Ba₄Bi₄Ga (P4₂/nmc)
functional: ML-DFT (r2SCAN)
electron-phonon resistivity at 300 K: 153 μΩ·cm